Estimates for ideal, clean interfaces

cubic TaIr3 (111) deposited on cubic Laves phase YPt2 (111) / ML-r²SCAN+rVV10 / work of separation 4.5 J/m²